# Machine-learning estimates for real and hypothetical materials

Lu2Mg2BeHfTi2O12 (I4_1/acd) (calculated at 300 K) was studied in ML-r2SCAN meta-GGA, where its isotopically pure lattice thermal conductivity equals 4 W/(m K). Within ML-r2SCAN meta-GGA, Mg2HgZnSe4 (I-42m) is found to have a mean lattice thermal conductivity with one isotope of each element at 300 K by the Boltzmann equation in r2SCAN of 2.7 W/(m K). Mg2CdCu6Si3S12 (Pnma) (temperature: 300) was studied in ML-r²SCAN+rVV10, where its mean lattice thermal conductivity with one isotope of each element at 300 K by the Boltzmann equation in r2SCAN equals 1.9 W/(m K). Sr4ZrTi3Ge4O20 (P-1) was studied in ML-r2SCAN meta-GGA, where its mean lattice thermal conductivity with one isotope of each element at 300 K by the Boltzmann equation in r2SCAN equals 2.9 W/(m K). Mn4MoWO12 (P3m1) (at 300 K) was studied in ML-r²SCAN+U, where its isotopically pure lattice thermal conductivity equals 4 W/(m K). Within ML-r2SCAN meta-GGA, Rb2Ge6As4P27 (P2_1/c) is found to have a mean lattice thermal conductivity with one isotope of each element at 300 K by the Boltzmann equation in r2SCAN of 1.4 W/(m K). Within ML-r²SCAN+rVV10, Sc3Ta3Sn2Pt6Pb4 (C2/c) (temperature: 300) is found to have a mean lattice thermal conductivity with one isotope of each element at 300 K by the Boltzmann equation in r2SCAN of 5 W/(m K). Within ML-r²SCAN+rVV10, InKTe2 (P2_1/c) (calculated at 300 K) is found to have an isotopically pure lattice thermal conductivity of 0.5 W/(m K). Within ML-r²SCAN+rVV10, ScAlAs2 (Pna2_1) is found to have a mean lattice thermal conductivity with one isotope of each element at 300 K by the Boltzmann equation in r2SCAN of 8 W/(m K). Cu2CdGeO4 (P2221) (at 300 K) was studied in ML-r2SCAN meta-GGA, where its isotopically pure lattice thermal conductivity equals 2.8 W/(m K). Within ML-r2SCAN meta-GGA, AlVO4 (I41md) (at 300 K) is found to have an isotopically pure lattice thermal conductivity of 7 W/(m K). Within ML-r2SCAN meta-GGA, Yb2O2S (P-3m1) (at 300 K) is found to have an isotopically pure lattice thermal conductivity of 16 W/(m K). TcOI2 (Immm) (calculated at 300 K) was studied in ML-r2SCAN meta-GGA, where its isotopically pure lattice thermal conductivity equals 14 W/(m K). Within ML-r2SCAN meta-GGA, CuPS3 (P4_2/mnm) (calculated at 300 K) is found to have an isotopically pure lattice thermal conductivity of 3.1 W/(m K). Mg2In6FeTe8Se4 (C2/c) was studied in ML-r2SCAN meta-GGA, where its mean lattice thermal conductivity with one isotope of each element at 300 K by the Boltzmann equation in r2SCAN equals 1.8 W/(m K). YHSe (P-6m2) (calculated at 300 K) was studied in ML-r2SCAN meta-GGA, where its isotopically pure lattice thermal conductivity equals 30 W/(m K).